Properties predicted by machine learning (not first-principles results):

Within ML-DFT (r2SCAN), V3NiRu4 (space group I4/mmm) is found to have an imaginary part of the dielectric constant due to interband transitions at 1 eV of 60.
Ba3 Hf4 Ir3 Ni2 (space group P1) was studied in ML-DFT (r2SCAN), where its volume-normalised absorption cross-section of a small spherical particle in water over 400–700 nm equals 16.4 μm²/μm³.
Within ML-DFT (r2SCAN), CrMnNi2 (space group I4/mmm) is found to have a Debye sound velocity vD of 3.95 km/s.
Within ML-DFT (r2SCAN), N2 Nb1 (space group I4/mcm) is found to have a density of states at the Fermi energy of 0.364 per eV per atom.